1. CrPt9Zn2 (P4/mmm): ML-r2SCAN permittivity at 633 nm (ε2) 29
2. LaCoPtGa2 (P4/nmm): ML-r2SCAN permittivity at 633 nm (ε2) 18
3. tetragonal CrNbNi$_{2}$ (P4/mmm): ML-r2SCAN permittivity at 633 nm (ε2) 29
4. tetragonal Hf$_{2}$Ag$_{4}$Ge$_{3}$Pd$_{24}$ (P4/mmm): ML-r2SCAN permittivity at 633 nm (ε2) 24